Compound & Space group & Method & Small-sphere absorption in water over the 700–1350 nm range [μm²/μm³] \\
\hline
tetragonal YPtSn$_{2}$ & P4/nmm & ML-r2SCAN & 5.56 \\
tetragonal Y$_{2}$MgGe$_{2}$ & P4/mbm & ML-r2SCAN & 4.51 \\
rhombohedral La$_{2}$Mg$_{16}$Al & R3m & ML-r2SCAN & 2.81 \\
hexagonal Sr$_{3}$Ga$_{5}$ & P6$_{3}$/mcm & ML-r2SCAN+rVV10 & 5.11 \\
monoclinic YAuZn & C2/m & ML-r2SCAN & 5.16 \\
Ca4La4Zn2Co3 & P2/m & ML-r2SCAN & 5.90 \\
tetragonal Mg$_{5}$CuZn$_{4}$ & P4$_{2}$/mnm & ML-r2SCAN & 1.13 \\
orthorhombic Y$_{4}$GeNBi & Cmcm & ML-r2SCAN & 8.9 \\
trigonal Ca$_{6}$Pd$_{2}$Cu & P$\bar{3}$m1 & ML-r2SCAN & 5.39 \\
CeNi2AsN & I4/mcm & ML-r2SCAN & 6.37 \\
tetragonal Bi$_{5}$GeS$_{4}$ & I4/m & ML-r2SCAN & 5.78 \\
hexagonal Ca$_{2}$TiGa & P6$_{3}$/mmc & ML-r2SCAN & 6.50 \\
rhombohedral La$_{3}$ZrAl$_{8}$ & R3m & ML-r2SCAN & 3.59 \\
Sr3In2Ge2 & Immm & ML-r2SCAN & 4.71 \\
tetragonal Co$_{6}$NiIr$_{7}$ & P4/mbm & ML-r2SCAN & 2.39 \\
monoclinic CaEu$_{2}$Mg$_{4}$ & C2/m & ML-r2SCAN & 5.03 \\
tetragonal TiTa$_{4}$W$_{3}$ & P4/mmm & ML-r2SCAN & 5.20 \\
Ba15VSn9Ge3Ru4 & I4/mmm & ML-r2SCAN & 5.37 \\
trigonal SnV$_{8}$Nb$_{3}$ & P3m1 & ML-r2SCAN & 3.43 \\
Zr9Re8Mo3Pt6 & Fd-3m & ML-r2SCAN & 3.33 \\
orthorhombic Ca$_{9}$GePd$_{2}$Pt$_{3}$ & Aea2 & ML-r2SCAN & 6.62 \\
tetragonal Mg$_{8}$Si$_{3}$GePd$_{3}$Rh$_{9}$ & I4/mmm & ML-r2SCAN & 5.58 \\
tetragonal Co$_{4}$NiIr$_{4}$ & I4/mmm & ML-r2SCAN & 2.47 \\
CaMg2Au2Sn2 & R-3m & ML-r2SCAN & 7.24 \\
rhombohedral Ba$_{5}$CaSn$_{2}$Sb$_{3}$Pd$_{2}$ & R$\bar{3}$m & ML-r2SCAN & 5.19 \\
trigonal Zr$_{2}$Sc$_{13}$Ni$_{5}$Ir$_{3}$Pt & P31m & ML-r2SCAN & 5.89 \\
Rh12In3Al & P4/mmm & ML-r2SCAN & 2.80 \\
BiTeC & C2/m & ML-r2SCAN+rVV10 & 3.80 \\
orthorhombic Sc$_{3}$Fe$_{2}$Ga$_{9}$ & Immm & ML-r2SCAN & 3.82 \\
tetragonal La$_{2}$MgPt$_{4}$Ga$_{3}$ & P$\bar{4}$m2 & ML-r2SCAN & 5.98 \\
orthorhombic Sc$_{2}$InAl$_{2}$ & Cmmm & ML-r2SCAN & 5.17 \\
hexagonal Nb$_{3}$ZnSi$_{2}$GeMo$_{3}$ & P$\bar{6}$2m & ML-r2SCAN & 4.00 \\